Surrogate-model predictions

compound  space group  system  functional  result
diamond cubic Si  No. 227  Be-Ga pair (Be_i–Ga_Si)  estimated HSE  complex binding energy for neutral pair from neutral constituents (energy cost of separating the pair) 1.17 eV
HfO2  Pca21  Ca on Hf's site next to Cu on Hf's site  ML-estimated HSE  complex binding energy for neutral pair from neutral constituents (energy cost of separating the pair) 1.24 eV
4H-SiC  P63mc  Sb on C's site next to interstitial C  estimated HSE  complex binding energy for (Sb_C–C_i)[+1] from Sb_C[+1] + C_i[0] (energy cost of separating the pair) 0.39 eV
α-quartz GeO2  P3121  interstitial F next to interstitial Li  ML-HSE  complex binding energy for (F_i–Li_i)[+1] from F_i[0] + Li_i[+1] (energy cost of separating the pair) 0.4 eV
α-GaN  -  Mn-K pair (Mn_Ga–K_Ga)  ML-HSE  complex binding energy for (K_Ga–Mn_Ga)[+2] from K_Ga[0] + Mn_Ga[+2] (energy cost of separating the pair) 0.8 eV
HfZrO4  Pc  Ga on Zr's site next to Ge on Zr's site, an ordered alloy  ML-predicted HSE  complex binding energy for Fermi energy at the conduction band edge (energy cost of separating the pair) -0.37 eV
monoclinic ZrO2  No. 14  Co-vacancy pair (Co_i–v_Zr)  surrogate HSE  complex binding energy for (v_Zr–Co_i)[+1] from v_Zr[-1] + Co_i[+2] (energy cost of separating the pair) 3.11 eV
zinc-blende BN  -  O-Mo pair (O_N–Mo_B)  ML-HSE  complex binding energy for (Mo_B–O_N)[+3] from Mo_B[+2] + O_N[+1] (energy cost of separating the pair) -1.4 eV